A fitted model's guesses for possibly hypothetical materials (not simulated directly).

crystal, symmetry, theory, result
Sm₆Be₃Al₄Ga₂O₂₁, P4̄2₁m, ML-hybrid DFT (HSE06), ε_inf 3.60
AgLi₅Cd₃Se₃O₃, P31m, ML-DFT (r2SCAN), ε_inf 5.47
La(SeO₃)F, Pnma, ML-r²SCAN and HSE06, ε_inf 2.93
MgSc₂ZrO₆, R3, ML-hybrid DFT (HSE06), ε_inf 3.87
Zn₂TeS, I4̄2d, ML-hybrid DFT (HSE06), ε_inf 6.41
CrNi₂Ag₂RhF₁₂, P3̄1c, ML-DFT (r2SCAN), ε_inf 2.91
Fr2Mo2O7, P4/nmm, ML-hybrid DFT (HSE06), ε_inf 2.91
K2Pd(CN)4, P21/c, ML-DFT (r2SCAN), ion-clamped dielectric constant (r²SCAN) 2.51
GdIn4GeClO6, I-42m, ML-hybrid DFT (HSE06), ε_inf 5.64
Ca₂NbO₄Br, Pbcm, ML-hybrid DFT (HSE06), ε_inf 3.38
CaGdCr₂Te₂O₁₂, P1, ML-hybrid DFT (HSE06), ε_inf 3.97
Y₄MnSe₇, Cm, ML-r²SCAN and HSE06, ε_inf 7.38
Mg₂ScCr₃Se₈, R3̄m, ML-r²SCAN and HSE06, ε_inf 7.37
Li₂SnO₂, P3̄m1, ML-DFT (r2SCAN), ε_inf 5.17
Zn₃Sn₂P₄Te, Cmc2₁, ML-DFT (r2SCAN), ion-clamped dielectric constant (r²SCAN) 10.4
scandium(III) sulfide (Sc₂S₃), R3̄c, ML-DFT (PBEsol), ε_inf 8.6
thulium manganite (TmMnO₃), P1̄, ML-hybrid DFT (HSE06), ε_inf 4.77
potassium tetrafluoroaluminate (KAlF₄), P2₁/m, ML-DFT (r2SCAN), ε_inf 1.90
Zn₄Hf₃TiN₈, P3m1, ML-DFT (r2SCAN), ion-clamped dielectric constant (r²SCAN) 8.2
KLiMo₂O₄, C2/m, ML-PBEsol+U, ε_inf 4.91
K₂AlVIr₂O₁₂, Pna2₁, ML-DFT (r2SCAN), ion-clamped dielectric constant (r²SCAN) 7.03
CaSc2(SeO3)4, P-1, ML-DFT (r2SCAN), ε_inf 3.39
Ba₂CeMoO₆, I4/mmm, ML-r²SCAN+U and HSE06, ε_inf 5.18
Ba₇SrV₇SbO₂₄, P3̄, ML-r²SCAN+U and HSE06, ε_inf 4.02